crystal & functional & remark & Young's modulus [GPa] \\
\hline
non-crystalline Sn₀.₅₉Ta₀.₂₂Hf₀.₁₉O₂.₁₁ & ML-r2SCAN+rVV10 & a learned potential made the glass & 124 \\
non-crystalline La₀.₃₇Ta₀.₂₉Hf₀.₂₉Sr₀.₀₅O₁.₉₁ & ML-r2SCAN+rVV10 & a learned potential made the glass & 96 \\
non-crystalline As₅₆Se₄₄ & ML-r2SCAN+rVV10 & a learned potential made the glass & 16.8 \\
non-crystalline Hf₀.₇₇Mg₀.₂₃O₁.₇₇ & ML-r2SCAN+rVV10 & a learned potential made the glass & 148 \\
amorphous Co48B38Ta14 & ML-DFT (r2SCAN) & a learned potential made the glass; the modulus is about 15% above a fully relaxed glass's & 235 \\
amorphous Al65Si25Ca10 oxide & ML-r2SCAN+rVV10 & a learned potential made the glass & 111 \\
amorphous Hf72P18Ni10 & ML-DFT (r2SCAN) & a learned potential made the glass; the modulus is about 15% above a fully relaxed glass's & 123 \\
non-crystalline Zr₀.₄₂Bi₀.₃₄Ti₀.₂₄O₁.₈₃ & ML-r2SCAN+rVV10 & a learned potential made the glass & 92 \\
a-Fe₇₅Ge₇P₁₈ & ML-DFT (r2SCAN) & a learned potential made the glass; the modulus is about 15% above a fully relaxed glass's & 142 \\
non-crystalline Se₈₇Te₁₃ & ML-r2SCAN+rVV10 & a learned potential made the glass & 12.7 \\
amorphous Zr73Mg27 oxide & ML-r2SCAN+rVV10 & a learned potential made the glass & 138 \\
non-crystalline Si₀.₇₅Al₀.₁₇Y₀.₀₈OxNy (N/(N+O) = 0.15) & ML-r2SCAN+rVV10 & a learned potential made the glass & 98 \\